Please note that all values here are machine-learned estimates of the indicated method's results, not actual calculations or measurements. Some random noise has been added.

Estimated DFT-r2SCAN puts the segregation energy per atom (most stable interface position minus a position inside the semiconductor) for an extra Ni atom between lattice sites placed at the a-Sc₀.₆La₀.₄O₁.₅-on-Si(100) interface (remark: an idealized interface; a learned potential made the glass) at -0.1 eV.
With estimated DFT-HSE06, the E_b (> 0 is attractive) for neutral pair from neutral constituents for a vanadium-on-Hf substitution next to a Re-on-Si substitution in HfSiO4 (No. 141) is about 6.00 eV.
For the H interstitial at the interface of Sc₅Si₃ on Si(111) (remark: an idealized interface), the segregation energy (final minus initial energy as the dopant leaves the semiconductor interior for the best interface site) expected from estimated DFT-r2SCAN is -0.92 eV.
Within estimated DFT-r2SCAN, the best-site segregation energy for S on the Si sublattice sitting between the ScP film and the Si(100) surface (remark: an idealized interface) comes to -1.66 eV.
For the MgP2V cluster in diamond-cubic Ge (Fd-3m) (remark: all defects neutral), we find the estimated DFT-HSE06 total binding energy to be about 4.79 eV.
Q: What is the estimated DFT-HSE06 complex binding energy for neutral pair from neutral constituents (isolated defects minus complex) for the La_{Hf}–S_{O} complex in ferroelectric orthorhombic HfO2? A: 0.4 eV.
According to estimated DFT-HSE06, the neutral-interstitial binding energy for silicon-I containing a single Fe interstitial attached to the vacancy-centred As4V cluster equals 1.7 eV.
What does estimated DFT-HSE06 give for the E_bind (positive means attraction) for neutral pair from neutral constituents of Ba on Ge's site next to Sr on Ge's site in diamond-cubic Ge (Fd-3m)? about 2.19 eV.
Estimated DFT-HSE06 | interstitial Cu bound to a vacant site bordered by two Te in substitutional positions in diamond cubic Si (Fd-3m) | interstitial detachment energy (cost of moving the added interstitial far from the cluster, all species neutral) | 3.0 eV
The relaxed work of adhesion obtained with estimated DFT-r2SCAN for the interface between Al(111) and MoO₂(010) containing 11.2 atoms of O per square nanometre (remark: not checked against measurements) is about 1.64 J/m2.
The estimated r2SCAN+rVV10 number for the work of adhesion (energy per area to part the interface into relaxed surfaces, leaving the impurity where the energy is lower) of an overlayer of Re(0001) on AlN(112̄0) with S at 0.23 monolayer coverage at the buried interface (remark: this method failed its lab check) is about 0.7 J/m2.
Estimated DFT-HSE06 predicts the binding energy (positive if they attract) (between neutral defects) for the La_Si–F_i complex in zinc-blende SiGe (chemically ordered alloy) to be 1.4 eV.
The table lists the estimated DFT-r2SCAN interface segregation energy (referenced to the dopant inside the semiconductor, negative if the best interface site attracts it) for the TiGe₂/Si(111) interface with one Co atom in an interstitial position (remark: an idealized interface) as -1.9 eV.
